Surrogate-model predictions

{"compound": "orthorhombic hafnium pentatelluride (010)/α-BaCu₂S₂(101) junction", "method": "ML-predicted r2SCAN+rVV10", "remark": "this method failed a lab check: work of separation", "ideal work of separation (W_sep) [J/m^2]": 0.67}
{"compound": "titanium(0001)/Mo-terminated trimolybdenum silicide (001) interface", "method": "ML-predicted r2SCAN+rVV10", "remark": "this method has passed no lab check, and failed one on pairs that react", "separation work [J/m^2]": 4.75}
{"compound": "tetragonal ditantalum boride (001)/rock-salt potassium hydride (110) junction", "method": "ML-predicted r2SCAN+rVV10", "remark": "this method failed a lab check: work of separation", "ideal work of separation (W_sep) [J/m^2]": 0.96}
{"compound": "iridium(111)/yttrium disilicate (111) interface", "method": "ML-predicted r2SCAN+rVV10", "remark": "this method failed a lab check: a work of adhesion's change between two substrates", "separation work [J/m^2]": 0.93}
{"compound": "cubic zirconia(111)/pyrite-type platinum diarsenide (100) junction", "method": "ML-predicted r2SCAN+rVV10", "ideal work of separation (W_sep) [J/m^2]": 0.55}
{"compound": "I4/mcm Ta2B(211) on Fm-3m Al(111)", "method": "ML-predicted r2SCAN+rVV10", "ideal work of separation (W_sep) [J/m^2]": 3.85}
{"compound": "cubic PtAl(111)/monoclinic CuAl(001) junction", "method": "ML-predicted r2SCAN+rVV10", "ideal work of separation (W_sep) [J/m^2]": 3.52}
{"compound": "body-centered tetragonal indium(001)/tetragonal Nb₃Si₂(110) junction", "method": "ML-predicted r2SCAN+rVV10", "ideal work of separation (W_sep) [J/m^2]": 2.72}